Estimated by a model fitted to DFT

According to ML-estimated r2SCAN+rVV10, Pm-3m NbO(100) on I4/mcm Hf2Si(001) has a work of separation of 4.15 J/m².
At the ML-estimated r2SCAN+rVV10 level, an YbHg(110)/cubic GeTe(110) junction (remark: this method failed a lab check: work of separation) shows a work of separation of 1.44 J/m².
According to ML-estimated r2SCAN+rVV10, an Y$_{3}$Ge$_{4}$(001)/Ir(111) junction has a work of separation of 3.72 J/m².
At the ML-estimated r2SCAN+rVV10 level, Ir(111) on MgO(110) (rock salt structure) (remark: this method failed a lab check: a work of adhesion's change between two substrates) shows a work of separation of 2.16 J/m².
According to ML-estimated r2SCAN+rVV10, Fm-3m Cu(111) on R-3c Ga2O3(0001) (remark: this method failed a lab check: work of separation) has a work of separation of 1.31 J/m².
At the ML-estimated r2SCAN+rVV10 level, Fm-3m Pd(111) on R-3m RbSmSe2(10-11) (remark: this method failed a lab check: work of separation) shows a work of separation of 1.09 J/m².
At the ML-estimated r2SCAN+rVV10 level, Ru(0001) on top of Mo-ended cubic perovskite-type SrMoO$_{3}$(001) (remark: this method has passed no lab check, and failed one on pairs that react) shows a work of separation of 3.02 J/m².
At the ML-estimated r2SCAN+rVV10 level, a TiIr$_{3}$(100)/CdUO$_{4}$(010) junction (remark: this method failed a lab check: work of separation) shows a work of separation of 2.33 J/m².